Fm-3m Ni(100) on P-4m2 Ga2AsP(100) [zincblende (110)]
functional: ML-r²SCAN+rVV10 with HSE06 band edges
remark: this method failed a lab check
p-type barrier height: 0.8 eV

HfIr3(100)/CaCl2(110) interface, coincidence cell 4
functional: ML-r²SCAN+rVV10 with HSE06 band edges
remark: this method failed a lab check
p-type barrier height: 4.2 eV